Estimates for ideal, clean interfaces

ZrSiS(001) [P4/nmm]/Ti₆O(0001) [P3̄1c] junction
functional: ML-predicted r²SCAN+rVV10
work of separation per unit area: 3.08 J/m2

LuRh₂(110) [Fd3̄m]/InTaO₄(010) [P2/c] junction
functional: ML-predicted r²SCAN+rVV10
remark: this method failed a lab check: work of separation
work of separation per unit area: 2.23 J/m2

AuZn(111) [Pm3̄m]/Ag₅SbS₄(010) [Cmc2₁] junction
functional: ML-predicted r²SCAN+rVV10
remark: this method failed a lab check: work of separation
work of separation per unit area: 1.14 J/m2

Nb₃S₄(101̄0) [P6₃/m]/K₂SnCl₆(110) [Fm3̄m] junction
functional: ML-predicted r²SCAN+rVV10
remark: this method failed a lab check: work of separation
work of separation per unit area: 1.26 J/m2

C2/m As2Te3(001) on P-3m1 Ho2O2Se(01-11)
functional: ML-predicted r²SCAN+rVV10
work of separation per unit area: 0.42 J/m2

MoN(112̄0) [P6₃mc]/Ca₂SnO₄(010) [Pbam] junction
functional: ML-predicted r²SCAN+rVV10
remark: this method failed a lab check: work of separation
work of separation per unit area: 2.2 J/m2

Ni₂Ge(001) [Pnma]/MgNb₂O₆(100) [Pbcn] junction
functional: ML-predicted r²SCAN+rVV10
remark: this method failed a lab check: work of separation
work of separation per unit area: 1.41 J/m2

YPt₂(111) [Fd3̄m]/SrHg(100) [Pm3̄m] junction
functional: ML-predicted r²SCAN+rVV10
work of separation per unit area: 2.43 J/m2

Ta(110) [Im3̄m]/Lu₂Si₂O₇(010) [C2/m] junction
functional: ML-predicted r²SCAN+rVV10
remark: this method failed a lab check: work of separation
work of separation per unit area: 1.51 J/m2

Ta₂Se₃(101̄) [P2₁/m]/KBr(100) [Fm3̄m] junction
functional: ML-predicted r²SCAN+rVV10
remark: this method failed a lab check: work of separation
work of separation per unit area: 0.3 J/m2

P6422 TaSi2(0001) on R-3m Bi3Se4(0001)
functional: ML-predicted r²SCAN+rVV10
work of separation per unit area: 1.38 J/m2

PdAs₂(111) [Pa3̄]/Cs₂O(0001) [R3̄m] junction
functional: ML-predicted r²SCAN+rVV10
remark: this method failed a lab check: work of separation
work of separation per unit area: 0.55 J/m2

InBi(001) [P4/nmm]/Rb₂PtCl₆(110) [Fm3̄m] junction
functional: ML-predicted r²SCAN+rVV10
remark: this method failed a lab check: work of separation
work of separation per unit area: 0.3 J/m2

Ag(100) [Fm3̄m]/BaF₂(110) [Fm3̄m] junction
functional: ML-predicted r²SCAN+rVV10
remark: this method failed a lab check: work of separation
work of separation per unit area: 0.35 J/m2

PbBr₂(001) [Pnma]/YCuS₂(100) [Pnma] junction
functional: ML-predicted r²SCAN+rVV10
work of separation per unit area: 0.48 J/m2

Tm(0001) [P6₃/mmc]/Co₂MnSi(111) [Fm3̄m] junction
functional: ML-predicted r²SCAN+rVV10
work of separation per unit area: 4.3 J/m2